Machine-learning estimates, not calculations

the Tl(0001)/ZrO2-ended cubic perovskite-type BaZrO$_{3}$(001) interface was studied in ML-r2SCAN+rVV10 (remark: this method failed a lab check: a work of adhesion's change between two substrates), where its separation work equals 0.59 J/m2.